# Values estimated by a neural network

| formula | functional | electron injection barrier [eV] |
|---|---|---|
| PbWO$_{4}$(001) covered by La(001) | ML-r2SCAN+rVV10 with HSE06 band edges | 0.8 |